Surrogate-model predictions

ML-predicted HSE06 gives interstitial C next to interstitial vanadium (V, which isn't a vacancy) in wurtzite GaN [P63mc] (remark: shallow levels aren't counted) a transition level above valence band (+1/0) of 2.8 eV. ML-estimated HSE06 gives an interstitial K atom directly beside Si occupying one C site in 4H-SiC [P63mc] (remark: shallow levels aren't counted) a transition level above valence band (+2/+1) of 0.01 eV. ML-HSE06 gives the Au_Si-Ni_i pair in silicon (remark: shallow levels aren't counted) a transition level for +1/0 relative to the VBM of 0.2 eV. estimated HSE06 predicts that the C_In substitutional defect and an interstitial Li atom on neighbouring sites in bixbyite In2O3 [Ia-3] (remark: shallow levels aren't counted) has a +3/+2 thermodynamic level (from VBM) of 0.1 eV.